Estimated by a model fitted to DFT

| compound | method | work of separation (WoS) [J m-2] |
|---|---|---|
| P63/mmc Ti3Al(10-10) on I41/amd YSi2(103) | ML-estimated r²SCAN+rVV10 | 3.07 |